Rough figures, taken from calculations and perturbed at random

formula, space group, case, method, remark, result
rutile TiO2, P42/mnm, Nb on Ti's site, approximate hybrid DFT (HSE06), sensitive to the host's soft mode, charge-state transition level (+1/0) under the CBM 0.06 eV
alpha-Al₂O₃, -, vacancy–Mg defect pair (V_Al–Mg_Al), approximate hybrid DFT (HSE06), Mg_Al–v_Al can rearrange into a lower defect, charge-state transition level (−1/−2) under the CBM 6.78 eV
zinc-blende GaSb, F-43m, Si on Sb's site next to a vacancy of Sb, approximate hybrid DFT (HSE06), Si_Sb–v_Sb can rearrange into a lower defect, charge-state transition level (+2/0) under the CBM 0.43 eV
monoclinic HfO₂, No. 14, Zr–C defect pair (Zr_Hf–C_O), approximate hybrid DFT (HSE06), -, charge-state transition level (+3/+1) under the CBM 2.83 eV